Output of a DFT surrogate for known or invented materials (not calculations)

Compound  Space group  Functional  r2SCAN gap with SOC [eV]
Y4OsF4 (yttrium osmium fluoride)  C2/c  ML-r²SCAN + spin-orbit coupling  1.11
Sr7CaPd2S12  R32  ML-r²SCAN + spin-orbit coupling  0.99
AlCs8Ga4Sb3Se16  P-1  ML-r²SCAN + spin-orbit coupling  2.40
Mg4Al2Te7 (magnesium aluminum telluride)  I41/acd  ML-r²SCAN + spin-orbit coupling  1.90
TlYTe2  R-3m  ML-r²SCAN + spin-orbit coupling  0.59
CH5ClN6  C2  ML-r²SCAN + spin-orbit coupling  4.67
Sr2ZnPN  P21/m  ML-r²SCAN + spin-orbit coupling  1.21
K5Tl(CO3)Se3  P-1  ML-r²SCAN + spin-orbit coupling  1.84